Surrogate-model predictions (not simulated directly)

crystalline TaVN2 on top of alumina was studied in ML-r²SCAN (remark: a learned potential made the glass), where its unrelaxed work of separation equals 1.7 J/m². amorphous Al2O3-B2O3-HfO2 (molar ratio 43.6:27.4:29.1) was studied in ML-r2SCAN with HSE06's shift (remark: a learned potential made the glass; this method failed a lab check), where its estimated Tauc gap equals 6.1 eV. Within ML-r²SCAN, Nb3Lu on top of zirconia (remark: a learned potential made the glass; this method failed a lab check) is found to have an effective work function of 3.7 eV. amorphous Co77Hf16B7 was studied in ML-r²SCAN (remark: a learned potential made the glass; the modulus is about 15% above a fully relaxed glass's), where its Young's modulus equals 148 GPa. amorphous Fe80Na13Ni7 was studied in ML-r²SCAN (remark: a learned potential made the glass), where its formation energy equals 0.2 eV/atom. AgAuZr2 (Pmma) was studied in ML-r²SCAN, where its estimated band gap equals 0.0 eV. the Hf5Ga3/InAlP2 (001) interface was studied in ML-r2SCAN with HSE06 band edges (remark: this method failed a lab check), where its electron barrier equals 1.0 eV. An aluminum-for-beryllium substitution (AlBe) in Be4CdSeTe4 (Imm2) was studied in ML-HSE (remark: further charges may be stable), where its transition level above valence band (+1/0) equals 2.5 eV. cadmium diphosphide (100) [Pna21] deposited on zinc metavanadate (001) [C2/m] was studied in ML-r2SCAN+rVV10 with HSE06 band edges, where its valence offset (film less substrate) equals 2.3 eV. Within ML-r²SCAN, Bi2O4Zn (Cc) (at 300 K) is found to have an isotopically pure lattice thermal conductivity of 1.6 W/(m K). Within ML-r²SCAN, Sc4CoNi2 (C2/m) is found to have a bulk modulus of 87 GPa. Fm-3m Rb2Se(111) on P63/mmc Li3P(0001) was studied in ML-r2SCAN+rVV10 with HSE06 band edges, where its valence offset (film less substrate) equals -1.3 eV. La on Sr's site in SrGaTaO5 (C2/c) was studied in ML-r2SCAN with HSE06 band edges (remark: further charges may be stable), where its transition level above valence band (+1/0) equals 4.9 eV. a titanium nitride (100) contact to monolayer tungsten disulfide was studied in ML-r2SCAN+rVV10, where its unrelaxed work of separation equals 0.7 J/m². BiO24P6Sb3 (R3) was studied in ML-HSE, where its estimated band gap equals 4.2 eV. Ba0.5Sr0.5ZrO3/Ba0.5Pb0.5SnO3 on BaSn0.5Ge0.5O3(001) was studied in an ML model of a dielectric-dependent hybrid+SOC (remark: this method failed a lab check), where its electron barrier from the first layer into the second equals -2.0 eV.